Rough figures, taken from calculations and perturbed at random.

Approximate r2SCAN with hybrid band edges puts the hole tunneling barrier for a film of a-La0.7Be0.3O1.35 on SiGe (remark: a learned potential made the glass; this method failed its lab check) at about 2.24 eV.
Result for the Sb-vacancy pair (Sb_Sn–V_Sn) in rutile tin dioxide (P4_2/mnm) (remark: Sb_Sn–v_Sn can rearrange into a lower defect), approximate r²SCAN level, E(d = 4.76 Å) − E(nearest pair) for q = -3 (lowest found): 0.99 eV.
Within approximate r2SCAN+rVV10 with HSE06 band edges, the barrier height ΦBp for the A15 W (111)/rhombohedral InSe (0001) interface (remark: this method failed a lab check: a barrier's change between two metals on one substrate) comes to about 0.37 eV.
We report the approximate HSE06 transition level (0/+2) above Ev for N incorporated on the O sublattice (N_O) in bixbyite yttrium oxide as about 1.61 eV.
For the ΔE_seg (bulk Ge → interface) for Bi in place of Ge or Si at the interface of Ge on Si(001) (0.84×10¹⁴ per cm²), the approximate r²SCAN value is -0.08 eV.
System: Sn_i migration in titanium dioxide (TiO2) (P4_2/mnm, rutile, q = +4); functional: approximate r²SCAN; migration energy barrier along the [1 0 0] direction: about 1.5 eV.
Applied to substitutional B on Si site 1 of plane 3, with 4 Si nearest neighbors, in sample 3 of an amorphous Ti0.33Si0.67 contact to Si, approximate r2SCAN (Ansatz, unrelaxed) gives the segregation energy ΔE_seg vs. bulk as about -0.31 eV.
For Sc substituting for Al, Ga or In at the In0.5Al0.5P/In0.5Ga0.5P(001) interface (1.55×10¹⁴ per cm²), we find the approximate r²SCAN ΔE vs. main interface site (Ga site, In0.5Ga0.5P atomic layer 4) to be 0.0 eV.
We report the approximate r2SCAN (VASP, relaxed, spin orbit: False) segregation energy ΔE_seg vs. bulk for substitutional In on Si site 4 of plane 3, with 4 Si nearest neighbors, in sample 3 of an amorphous Ti0.50Si0.50 contact to Si as about -1.0 eV.
At the approximate r²SCAN level, the highest transition state energy for dopant hopping for vacancy-mediated Co diffusion on the Ti sublattice in titanium carbide (TiC) (Fm-3m, rock-salt) (remark: The search reached its limit of time before it had tried every likely hop, so a lower path is likelier than usual; The C atoms round a vacancy of Ti can bond to each other in many ways, of which a search meets only some) is about 6.28 eV.
If you need the valence band offset Ev(AlAs0.8125P0.1875) − Ev(AlAs0.5625P0.4375) for the AlAsP (P fraction 0.1875)/AlAsP (P fraction 0.4375) heterojunction grown on GaAs(001), approximate HSE06 + spin-orbit coupling gives about 0.05 eV.
The approximate HSE06 value of the association energy (neutral pair from neutral constituents, positive if bound) for the F-Si pair (F_O–Si_Ge) in alpha-quartz germanium dioxide (P3_121) is -0.2 eV.
For reference, the approximate HSE06 association energy (neutral pair from neutral constituents, positive if bound) for the Mg-Si pair (Mg_Hf–Si_Hf) in polar orthorhombic hafnium oxide (Pca2_1) (remark: the host may rearrange around Mg_Hf–Si_Hf(0); the host may rearrange around Mg_Hf(0)) is 1.5 eV.
